Estimates, from a fitted model

One useful number: CsPd has an ML-estimated bandgap of 1.6 eV.
Pnma CsPb0.48Sn0.52I3 / ML-estimated energy gap / 1.39 eV
I-42d AgAsO2 is associated with an ML-estimated energy gap of 2.8 eV.
In5KS8 is known to have a room-temperature ML-estimated band-gap energy of 1.92 eV.
- Cu2Hg0.8Mg0.2GeTe4: ML-estimated fundamental band gap ~ 0.44 eV
If I recall correctly, TlSb3PbS6 has an ML-estimated energy gap of 1.48 eV.
The ML-estimated band gap of V2SiTe4 is usually quoted as 0.41 eV.
Furthermore, CsIn(SiSe3)2 exhibits an ML-estimated fundamental gap of 2.27 eV.
Datasheet — Re3Cl7O7 (P31c)
ML-estimated bandgap ........ 3.0 electronvolts
RT ML-estimated bandgap of Cu0.995Nd0.005O: 1.84 electron volts
One useful number: Cs2SnAs0.04P1.96Se6 (space group P2_1/c) has an ML-estimated band gap of 2.40 eV.
<!-- Na0.95K0.05CuSe [P4/nmm] ML-estimated fundamental gap: 1.67 eV -->